Machine-learning estimates, not calculations

4H-SiC, Al on C's site next to O on C's site
functional: ML-predicted HSE06
remark: shallow levels aren't counted
transition level above valence band (0/-1): 2.48 eV

wurtzite AlN, Sc_Al-C_i complex
functional: ML-predicted HSE06
remark: shallow levels aren't counted
ε(-1/-2) measured down from the conduction band edge: 1.79 eV

HfO2 in P21/c, substitutional Br on the O sublattice diffusing with a O vacancy in the +1 charge state, monoclinic
functional: surrogate r2SCAN
migration enthalpy: 3.03 eV

α-Al2O3, substitutional Sb on the Al site next to a vacancy on the O sublattice
functional: estimated HSE06
association energy for Sb_Al(+1) + v_O(0) → Sb_Al–v_O(+1): 2.51 eV